Neural-network predictions for possibly hypothetical materials:

rhombohedral Ag₃F₆Mo₂Na₃O₆ (space group R3̄) | ML-r²SCAN | predicted band gap Eg 2.33 eV
orthorhombic intermetallic Sr₂Ca₈Mg₅Zn₃ (space group Pmn2₁), neutral Ca vacancy, calcium chemical potential at its upper limit | ML-r²SCAN | defect formation enthalpy ΔHf 1.12 eV